These calculated values have been blurred a little, so none is exact

[approximate HSE06] monoclinic HfO2, single Al atom replacing Hf next to Nb at a site normally held by Hf: stabilization energy of the pair in Al_Hf(0) + Nb_Hf(+1) → Al_Hf–Nb_Hf(+1) = 0.28 eV
[approximate HSE06] alpha-quartz SiO2 (P3221), C on O's site next to S on O's site (remark: C_O–S_O(+3) may not be converged; S_O(+2) may not be converged; the host may rearrange around S_O(+2)): binding energy (positive if they attract) (Fermi level at the valence band's top) = 0.43 eV
[approximate HSE06] 2H-AlN, complex of O at a site normally held by N and Zr substituting for Al at nearest-neighbour separation: binding energy evaluated at the conduction band's bottom = 1.25 eV
[approximate HSE06] silicon, nearest-neighbor pair of Zn on the Si site and Zn in place of one Si atom: binding energy with pair and constituents neutral = 1.56 eV